# A fitted model's guesses (not calculations)

Q: What does ML-r2SCAN give for Au solute in Al at 550 K?
A: The grain-boundary segregation free energy ΔG$_{seg}$ is -0.45 eV.

Task: estimate the ML-r2SCAN result for Hg in Mo at 900 K.
Answer: grain-boundary segregation free energy ΔG$_{seg}$ -1.24 eV

Task: estimate the ML-r2SCAN result for Au in Cu at 800 K.
Answer: grain-boundary segregation free energy ΔG$_{seg}$ -0.32 eV

Task: estimate the ML-r2SCAN result for V solute in Al at 600 K.
Answer: grain-boundary segregation free energy ΔG$_{seg}$ -0.22 eV